Neural-network predictions for known or invented materials (not calculations)

When Cd5(AsO4)3I (P63/m) is calculated with ML-r²SCAN, the electron mass (in the ab plane) is 0.263 m_e.
We ran ML-r²SCAN on TaIr5Cu4 (P4/mmm, no. 123) and found that its Debye temperature is 329 K.
When AlGeTe3 (R-3, no. 148) is calculated with ML-PBEsol, of the electrons alone, at long wavelengths, the refractive index is 3.50.
When Hf12Sc8Fe5Ag15 (R3, no. 146) is calculated with ML-r²SCAN, the unscreened plasma energy of free electrons is 1.87 eV.
We ran ML-r²SCAN+U on BiCoRuSe6 (P1, no. 1) and found that its log moment slope with log volume is 1.67.
We ran ML-r²SCAN on PbHf6O13 (I4/mmm, no. 139) and found that its formation energy with spin-orbit coupling is -3.49 eV/atom.
We ran ML-r²SCAN+rVV10 on ordered SiAsI0.5Br0.5 (P2_1/c, no. 14) and found that its cohesive energy is 3.41 eV/atom.
We ran ML-r²SCAN on Mn3BS2 (P6_3/mmc, no. 194) and found that its density is 4.38 g/cm³.
When an In(101) [I4/mmm]/InP(110) [F-43m] stack is calculated with ML-r²SCAN+rVV10, the shortest distance across is 2.63 Å.
We ran ML-r²SCAN+rVV10 on Sc3In2Te6 (C2/m, no. 12) and found that its states at Fermi level with spin-orbit coupling is 0.304 per eV per atom.
When TiNbMo2 (P4/mmm) is calculated with ML-r²SCAN, the states at Fermi level is 1.20 per eV per atom.
We ran ML-r²SCAN+rVV10 on Sr8Mg3Sn3Sb10 (Cmc2_1, no. 36) and found that its hole density of states mass is 1.28 m_e.
We ran ML-r²SCAN on Ni3GaAl2 (P4/mmm) (remark: probably metallic, and in good metals electrons carry most of the heat) and found that its minimum lattice thermal conductivity is 1.37 W/(m K).
We ran ML-r²SCAN on Ti2AgBiAs4O16 (P-1, no. 2) and found that its mean sound speed is 3.05 km/s.
When LiBF4 (Cmcm, no. 63) is calculated with ML-r²SCAN, the gap slope with pressure is 141 meV/GPa.
We ran ML-r²SCAN + spin-orbit coupling on CaScAuTe3 (Cmcm) and found that its conduction spin splitting coefficient α is 0.0000 eV Å.
When In3SiSe4 (I-42m, no. 121) is calculated with ML-r²SCAN+rVV10, the absorption of a small sphere in water (700 to 1350 nm) is 3.32 μm²/μm³.
When CaYNbV3Fe4Pd4 (P-6m2, no. 187) is calculated with ML-r²SCAN, the interband ε2 (1 eV) is 42.7.
When Rb2KNpSe4 (Cm, no. 8) is calculated with ML-r²SCAN+rVV10, the hole density of states mass is 5.0 m_e.
We ran ML-r²SCAN on Hf2MnTa (Fm-3m, no. 225) and found that its colour CIELAB (L*) is 74.8.
We ran ML-r²SCAN on SrBiF5 (C2/c, no. 15) and found that its widest phonon gap is 0 cm-1.
We ran ML-r²SCAN on Pt12TeCu3 (P4/mmm, no. 123) and found that its density is 18.3 g/cm³.
We ran ML-r²SCAN+rVV10 with HSE06 band edges on BP(111)B [F-43m] on MoTe2(0001) [P6_3/mmc] and found that its conduction offset (film less substrate) is 0.55 eV.
We ran ML-HSE06 on the (001) face of ordered GaSb0.5P0.5 (I-42d, no. 122) (from the bulk band edges) and found that its electron affinity is 3.27 eV.